Machine-learning estimates, not calculations

## 2H-WSe2 in P63/mmc, P on Se's site next to interstitial Co
ML-HSE results
complex binding energy for (P_{Se}–Coᵢ)⁰ formed from P_{Se}⁻ + Coᵢ⁺ (energy cost of separating the pair): 0.64 eV

## alpha-quartz SiO₂, complex formed by a Be dopant on a Si site and a Si vacancy (Be_{Si}–V_{Si})
ML-estimated HSE results
complex binding energy for neutral pair from neutral constituents (energy cost of separating the pair): 2.36 eV